| Crystal | Space group | Functional | ε_1 at 633 nm |
|---|---|---|---|
| Th12Ti2Zn5Sn5 | P1 | ML-r2SCAN meta-GGA | -3.9 |
| Mg2GeInGa | P21/m | ML-r2SCAN meta-GGA | -6.1 |
| thorium diarsenide (ThAs2) | Pnma | ML-r2SCAN meta-GGA | 17.8 |
| Ag5GaMg | C2 | ML-r2SCAN meta-GGA | -18.0 |
| HfNb2Mo | P4/mmm | ML-r2SCAN meta-GGA | -2.0 |
| Ta4CrIn3Te16 | C2/m | ML-r2SCAN+rVV10 | 7.6 |
| Sc3Fe2Ga6 | Pnma | ML-r2SCAN meta-GGA | 2.5 |
| VIr2 | I4/mmm | ML-r2SCAN meta-GGA | 2.7 |
| Nb4C2SbTe | P-6m2 | ML-r2SCAN meta-GGA | -4.0 |
| FeRhMg4 | C2/m | ML-r2SCAN meta-GGA | -2.1 |
| In2Au3Zr2 | C2/m | ML-r2SCAN meta-GGA | 2.3 |
| YAuCuIn2 | R-3 | ML-r2SCAN meta-GGA | -6.2 |
| Ca3Mn2P3 | Cmcm | ML-r2SCAN meta-GGA | 8.4 |
| LaHfMnOs2 | I-4m2 | ML-r2SCAN meta-GGA | 2.5 |
| Co4InS8 | F-43m | ML-r2SCAN meta-GGA | 9.7 |
| Al2Fe6Cu15Pd21 | C2/m | ML-r2SCAN meta-GGA | -9.1 |